formula, symmetry, functional, result
CsB3Se5, P21/c, ML-r2SCAN+rVV10, hole effective mass m_h* 2.06 m_e
SnTiTeS6, Pc, ML-r2SCAN+U, hole effective mass m_h* 0.86 m_e
Cs2K2HgAs2, R-3m, ML-r2SCAN+rVV10, hole effective mass m_h* 1.77 m_e
AgCe(AsO4)2, P-1, ML-r²SCAN, hole effective mass m_h* 5.6 m_e
NHS7, Pnma, ML-r2SCAN+rVV10, hole effective mass m_h* 2.63 m_e
C7H6N2O2S, Pna21, ML-r2SCAN+rVV10, hole effective mass m_h* 6.5 m_e
K2(H6TeO6)(NO3)2·2H2O, P21/c, ML-r²SCAN, hole effective mass m_h* 44 m_e
Rb3Ag2F6, C2/c, ML-r²SCAN, hole effective mass m_h* 7.7 m_e
ZnMo2O7, P-1, ML-r²SCAN, hole effective mass m_h* 5.2 m_e
Ba5Mn5O14, Ama2, ML-r2SCAN+U, hole effective mass m_h* 16.9 m_e
Cs5BiO5, C2/c, ML-r²SCAN, hole effective mass m_h* 10.9 m_e
CuHfSeO6, P-31c, ML-r²SCAN, hole effective mass m_h* 3.22 m_e
calcium selenate, Pmn21, ML-r²SCAN, hole effective mass m_h* 6.0 m_e
KLa2AlSe5, I4/mmm, ML-r²SCAN, hole effective mass m_h* 0.87 m_e
Fr3Rb2NpO6, P4/mmm, ML-r²SCAN, hole effective mass m_h* 2.19 m_e
Na5ZrInMo7O24, P-1, ML-r²SCAN, hole effective mass m_h* 5.9 m_e
ordered Zn0.75Hg0.25SiAg2Te4, P2/m, ML-r²SCAN, hole effective mass m_h* 0.62 m_e
Mg3ZnO4, Pm-3m, ML-r²SCAN, hole effective mass m_h* 0.87 m_e
AcAsO4, P-1, ML-r²SCAN, hole effective mass m_h* 5.2 m_e
InGaSiF6, P3m1, ML-r²SCAN, hole effective mass m_h* 4.4 m_e
Cs3Al3Ti4SiO16, P-42m, ML-r²SCAN, hole effective mass m_h* 6.7 m_e
Zr2ON2, Cc, ML-r²SCAN, hole effective mass m_h* 1.84 m_e
YIn3S6, P1, ML-r²SCAN, hole effective mass m_h* 1.65 m_e
CaIn2TeO6, C2/c, ML-r²SCAN, hole effective mass m_h* 3.7 m_e
Li8GeO6, P63cm, ML-r²SCAN, hole effective mass m_h* 6.8 m_e
trifluoromethyl iodide, Cmc21, ML-r2SCAN+rVV10, hole effective mass m_h* 3.12 m_e
C12H20AgF6O4Sb, P-1, ML-r2SCAN+rVV10, hole effective mass m_h* 10.7 m_e
Sr2Cu2NpS5, C2/m, ML-r²SCAN, hole effective mass m_h* 1.39 m_e
Pb3MgBr8, R-3m, "ML-r2SCAN+rVV10, without spin-orbit coupling, averaged at 300 K, over all directions", average hole effective mass 1.66 m_e
MgMnGa4Se8, P-4, ML-r2SCAN+rVV10, hole effective mass m_h* 2.90 m_e
LiBaCeSe3, P63/m, ML-r2SCAN+rVV10, hole effective mass m_h* 31.1 m_e
CsAlSi3H2O9, P-1, ML-r²SCAN, hole effective mass m_h* 9.6 m_e